compound  symmetry  case  functional  work function [eV]
PbCu₃  P4̄m2, no. 115  (110) facet  ML-r2SCAN+rVV10  4.23
LiRhZnSn  F4̄3m, no. 216  (110) facet  ML-r2SCAN  4.19